Machine-learning estimates, not calculations

Calculations on orthorhombic Ru$_{4}$Si$_{3}$ (001)/tetragonal Cr$_{5}$B$_{3}$ (001) with ML-estimated r2SCAN+rVV10 yield an ideal work of separation of 5.3 J/m².
With ML-estimated r2SCAN+rVV10, we obtain for Fm-3m NaI(100) on F-43m ZnSe(100) an ideal work of separation of 0.3 J/m².
With ML-estimated r2SCAN+rVV10, we obtain for orthorhombic Ga (100)/rhombohedral Bi$_{2}$Te$_{3}$ (0001) (remark: this method failed a lab check: work of separation) an ideal work of separation of 0.4 J/m².
Calculations on cubic ScRh$_{3}$ (100)/cubic CuAu$_{3}$ (110) with ML-estimated r2SCAN+rVV10 yield an ideal work of separation of 3.2 J/m².